These calculated values have been blurred a little, so none is exact

We ran approximate HSE06 on N migration by the interstitial mechanism in GaAs (space group F-43m) (zinc-blende, charge -1) and found that its barrier to long-range migration in three dimensions is 1.47 eV.

We ran approximate HSE06 on tungsten interstitial migration in yttrium oxide fluoride (YOF) (space group R-3m, No. 166) (rhombohedral, 2+ charge state) (remark: In r2SCAN the search met a form with two or more host atoms on other elements' sites, 3.1 eV under the path's top) and found that its migration energy barrier E_m parallel to the (0 0 1) plane is 4.22 eV.

When Cu migration by the interstitial mechanism in CaF2 (space group Fm-3m) (fluorite-type, charge +1) is calculated with approximate HSE06, the barrier to long-range migration in three dimensions is 1.19 eV.

When vanadium interstitial migration in zirconium(IV) oxide (ZrO2) (space group P2_1/c, No. 14) (monoclinic, 2+ charge state, unpaired electrons: 3) is calculated with approximate HSE06, the migration barrier height along [1 0 1] is 2.56 eV.

We ran approximate r²SCAN on tungsten-vacancy-assisted migration of tungsten-site molybdenum in wolfram (W) and found that its barrier to long-range migration in three dimensions is 1.83 eV.

We ran approximate r²SCAN on silicon-vacancy-assisted migration of silicon-site nitrogen in carborundum (SiC) (space group P6_3mc, No. 186) (4H, 1+ charge state) (remark: In r2SCAN a form with the empty site further from the guest, or the host further rearranged, lies up to 0.9 eV below the lowest compact form; In r2SCAN the search met a form with two or more host atoms on other elements' sites, 7.3 eV under the path's top; The program warned of excitonic_instability at the lowest form or on the highest hop, so an electronic state may not be the lowest; At the highest saddle the closed shell isn't the lowest electronic state) and found that its migration energy barrier E_m parallel to the (0 0 1) plane is 6.04 eV.